| formula | space group | system | functional | defect formation enthalpy ΔH_f [eV] |
|---|---|---|---|---|
| NaCu3O2 | Ibam | neutral O vacancy, O-rich | ML-r2SCAN | 3.4 |
| orthorhombic Ti4SiN2 | #63 | neutral nitrogen monovacancy, N-rich limit | ML-r2SCAN | 4.0 |
| tetragonal Co2RuAlC | #123 | neutral ruthenium monovacancy, Ru-rich limit | ML-r2SCAN | 1.4 |
| tetragonal Y2Cu2Sb | #127 | neutral yttrium monovacancy, Y-rich limit | ML-r2SCAN | 2.5 |
| orthorhombic Na2Pd3Se4 | #69 | neutral selenium monovacancy, Se-rich limit | ML-r2SCAN | 2.0 |
| monoclinic Cs3TaNb2O6F6 | #7 | neutral oxygen monovacancy, O-rich limit | ML-r2SCAN | 5.1 |
| cubic TaCo | #221 | neutral tantalum monovacancy, Ta-rich limit | ML-r2SCAN | 2.6 |
| rhombohedral magnesium hexafluorozirconate | #148 | neutral zirconium monovacancy, Zr-rich limit | ML-r2SCAN+U | 16.5 |
| orthorhombic Ca3Ni | #63 | neutral calcium monovacancy, Ca-rich limit | ML-r2SCAN | 1.3 |
| hexagonal Nb3ZrS6 | #182 | neutral niobium monovacancy, Nb-rich limit | ML-r2SCAN | 4.3 |
| Na2GaAlO4 | P-3m1 | neutral Ga vacancy, Ga-rich | ML-r2SCAN | 9.5 |
| trigonal Zn3MoO6 | #143 | neutral oxygen monovacancy, O-rich limit | ML-r2SCAN | 3.8 |